Surrogate-model predictions

Within ML-predicted r2SCAN+rVV10, P4/mmm NbIr(110) on I4/mcm RbN3(001) (remark: this method failed a lab check: work of separation) is found to have a work of separation of 1.39 J/m².
Within ML-predicted r2SCAN+rVV10, an Ag(111) (Fm-3m)/Li2PdO2(001) (Immm) junction (remark: this method failed a lab check: work of separation) is found to have a work of separation of 0.62 J/m².